Surrogate-model predictions

| Formula | Symmetry | Case | Theory | Result |
|---|---|---|---|---|
| monoclinic ZrO2 | - | Te on O's site next to interstitial C | ML-HSE06 | fixed-charge binding energy for Te_O(0) + C_i(+1) → Te_O–C_i(+1) 0.64 eV |
| cubic Y2O3 | Ia-3 | Si_O-Ti_Y pair | surrogate HSE06 | complex binding energy, Si_O(-1) + Ti_Y(+1) → Si_O–Ti_Y(0) 1.81 eV |